# Surrogate-model predictions (not first-principles results)

Nb2OTe4Cl10 [P-1]
functional: ML-HSE06
estimated E_g (direct): 1.49 eV

Rb5P3O10 [C2/c]
functional: ML-r²SCAN+rVV10
estimated E_g (direct): 4.85 eV

trigonal KSnSb [P3m1]
functional: ML-r²SCAN
estimated E_g (direct): 0.73 eV

rhombohedral RbAl₃(SO₄)₂(OH)₆ [R3̄m]
functional: ML-HSE06
estimated E_g (direct): 7.68 eV

monoclinic AlPaBr₆Cl₂ [Pm]
functional: ML-HSE06
estimated E_g (direct): 3.22 eV

trigonal Nd₆UCd₁₅AgS₂₇ [P3m1]
functional: ML-r²SCAN
remark: 4f levels left out
estimated E_g (direct): 0.87 eV

SeS2 [P1]
functional: ML-HSE06
estimated E_g (direct): 2.69 eV

Sc6H3N3O2S [P21/c]
functional: ML-HSE06
estimated E_g (direct): 2.77 eV

triclinic C₂₄H₂₄FeN₆O₂Ti₂ [P1̄]
functional: ML-r²SCAN+rVV10
estimated E_g (direct): 1.93 eV

rhombohedral Ca₂TiNbO₆ [R3]
functional: ML-HSE06
estimated E_g (direct): 1.30 eV

triclinic SrAg₂HgF₈ [P1̄]
functional: ML-HSE06
estimated E_g (direct): 3.01 eV

rhombohedral RbInO₂ [R3̄m]
functional: ML-r²SCAN
estimated E_g (direct): 2.91 eV